Neural-network predictions for possibly hypothetical materials (not first-principles results)

## amorphous B53Al47 oxynitride with 30% N
ML-HSE06 results
remark: a learned potential made the glass
predicted band gap E$_{g}$ including band-tail states: 4.36 eV

## melt-quenched amorphous Ge$_{26}$Si$_{9}$Te$_{65}$ (at.%)
ML-HSE06 results
remark: a learned potential made the glass
predicted E$_{g}$ (without band tails): 1.32 eV

## amorphous As35Si7Se58
ML-HSE06 results
remark: a learned potential made the glass
predicted E$_{g}$ (without band tails): 2.34 eV

## melt-quenched amorphous (Al$_{2}$O$_{3}$)$_{0.639}$(SiO$_{2}$)$_{0.319}$(Ta$_{2}$O$_{5}$)$_{0.042}$
ML-r2SCAN results
remark: a learned potential made the glass
predicted band gap E$_{g}$ including band-tail states: 4.20 eV

## amorphous Si<sub>28.5</sub>Sr<sub>4.9</sub>Ta<sub>1.4</sub>O<sub>65.3</sub>
ML-HSE06 results
remark: a learned potential made the glass
predicted band gap E$_{g}$ including band-tail states: 5.40 eV

## melt-quenched amorphous As$_{27}$Sb$_{21}$Te$_{27}$S$_{25}$ (at.%)
ML-r2SCAN+D3 results
remark: a learned potential made the glass
predicted E$_{g}$ (without band tails): 1.29 eV

## amorphous Ge95Ti5 oxide
ML-r2SCAN results
remark: a learned potential made the glass
predicted band gap E$_{g}$ including band-tail states: 3.81 eV

## melt-quenched amorphous (SrO)$_{0.684}$(SiO$_{2}$)$_{0.263}$(La$_{2}$O$_{3}$)$_{0.053}$
ML-HSE06 results
remark: a learned potential made the glass
predicted band gap E$_{g}$ including band-tail states: 4.63 eV

## amorphous Ge10S90
ML-HSE06 results
remark: a learned potential made the glass
predicted E$_{g}$ (without band tails): 3.26 eV

## amorphous As64La36 oxynitride with 27% N
ML-r2SCAN results
remark: a learned potential made the glass
predicted band gap E$_{g}$ including band-tail states: 2.77 eV

## amorphous As18S82
ML-r2SCAN+D3 results
remark: a learned potential made the glass
predicted E$_{g}$ (without band tails): 2.26 eV

## melt-quenched amorphous Sr$_{0.4}$Si$_{0.33}$La$_{0.22}$Ti$_{0.05}$O$_{1.277}$N$_{0.142}$
ML-r2SCAN results
remark: a learned potential made the glass
predicted band gap E$_{g}$ including band-tail states: 3.24 eV

## melt-quenched amorphous (MgO)$_{0.619}$(SiO$_{2}$)$_{0.276}$(Al$_{2}$O$_{3}$)$_{0.105}$
ML-HSE06 results
remark: a learned potential made the glass
predicted band gap E$_{g}$ including band-tail states: 5.05 eV

## amorphous Si45La38Y17 oxide
ML-r2SCAN results
remark: a learned potential made the glass
predicted band gap E$_{g}$ including band-tail states: 4.53 eV

## amorphous Ti-doped SiO2 (3 cation % Ti)
ML-r2SCAN results
remark: a learned potential made the glass
predicted band gap E$_{g}$ including band-tail states: 4.50 eV

## melt-quenched amorphous (Ta$_{2}$O$_{5}$)$_{0.415}$(SiO$_{2}$)$_{0.519}$(Y$_{2}$O$_{3}$)$_{0.067}$
ML-r2SCAN results
remark: a learned potential made the glass
predicted band gap E$_{g}$ including band-tail states: 3.84 eV